All results below come from a machine-learned surrogate that estimates what the named method would give; none is a calculation or measurement. Some random noise has been added.

If ML-predicted r2SCAN+rVV10 is used for nickel(001) in contact with zirconia(101) (tetragonal zirconia type) across an interface containing 8.8e14 H atoms per square centimetre (remark: this method failed a lab check: a work of adhesion's change between two substrates), the resulting work of separation (relaxed, with the impurity staying on whichever surface gives the lower energy) is about 1.0 J m-2.
For a system consisting of titanium dioxide (100) (rutile type) covered first with 3.0e14 atoms/cm² of O and then with osmium(0001) (remark: this method failed a lab check: a work of adhesion's change between two substrates), the ML-predicted r2SCAN+rVV10 relaxed work of separation (impurity left on the energetically preferred surface) is 0.87 J m-2.
We consider the molybdenum(110)-on-Sr-terminated orthorhombic perovskite-type strontium hafnate (101) interface carrying B impurities at 6.0e14 cm⁻² (remark: this method failed a lab check: a work of adhesion's change between two substrates), for which the ML-predicted r2SCAN+rVV10 relaxed work of separation is 1.9 J m-2.
The ML-predicted r²SCAN prediction for the relaxed work of adhesion of nickel(001) on rutile-type ruthenium dioxide (110) with S impurities at 2.6e14 cm⁻² between them (remark: not checked against measurements) is 1.2 J m-2.
Note that the ML-predicted r²SCAN relaxed interfacial work of separation for the silver(001)-on-Ti-terminated Mn5Si3-type pentatitanium trisilicide (0001) interface carrying 8.4 atoms/nm² of N (remark: not checked against measurements) is 0.5 J m-2.
The ML-predicted r2SCAN+rVV10 work of separation (relaxed separated slabs minus the joined interface, per unit area, with the impurity on its preferred side) for a layer of bismuth(0001) on a substrate of niobium monoxide-type niobium monoxide (110) with 8.5 atoms/nm² of B sandwiched between them (remark: this method has passed no lab check, and failed one on pairs that react) is 1.2 J m-2.
The ML-predicted r2SCAN+rVV10 prediction for the relaxed separation work (lower of the values for leaving the impurity on the film or on the substrate) of AgMg(110) bonded to α-MoB-type molybdenum monoboride (112) with H at 1.00 monolayer coverage in between (remark: this method has passed no lab check, and failed one on pairs that react) is 1.6 J m-2.
In the ML-predicted r2SCAN+rVV10 description of a layer of silver(111) on a substrate of C40-type vanadium disilicide (11-21) with 0.14 ML of H sandwiched between them (remark: this method has passed no lab check, and failed one on pairs that react), the relaxed film-substrate work of separation is 1.9 J m-2.
Here the relaxed adhesion energy (work per area to split the interface, minimized over which surface keeps the impurity) for a layer of cobalt(0001) on a substrate of Al-terminated γ-LiAlO2-type lithium aluminate (101) with H at 12.0 atoms per nm² sandwiched between them (remark: not checked against measurements) is given by ML-predicted r²SCAN as 0.5 J m-2.
The ML-predicted r²SCAN relaxed work of separation (cost per unit area of detaching the film, with the impurity on the more favourable face) for the interface between copper(001) and silica(101) (α-cristobalite type) containing 1.2e15 atoms/cm² of Cl (remark: not checked against measurements) is about 0.2 J m-2.
Turning to a film of CuAu(101) on tugarinovite-type tungsten dioxide (100) with O impurities at 3.6e14 cm⁻² at the interface (remark: this method has passed no lab check, and failed one on pairs that react), the ML-predicted r2SCAN+rVV10 relaxed separation energy per unit area amounts to about 1.0 J m-2.
For the relaxed separation work (lower of the values for leaving the impurity on the film or on the substrate) for Al-terminated aluminium diboride-type aluminum diboride (0001) coated with thallium(0001), with 1.14 ML of C at the boundary (remark: this method has passed no lab check, and failed one on pairs that react), the ML-predicted r2SCAN+rVV10 value is 1.0 J m-2.
When the Pt3Sn(111)/Pd-terminated delafossite-type PdCoO2(0001) interface with 3.4e14 H atoms per square centimetre (remark: this method has passed no lab check, and failed one on pairs that react) is treated with ML-predicted r2SCAN+rVV10, the work of adhesion (energy per area to part the interface into relaxed surfaces, leaving the impurity where the energy is lower) is 3.61 J m-2.
The entry for ζ-Fe2N-type dimolybdenum carbide (111) covered first with Al at an areal density of 11.2 nm^-2 and then with indium(101) (remark: not checked against measurements) records the ML-predicted r²SCAN work of separation after relaxation as 1.23 J m-2.
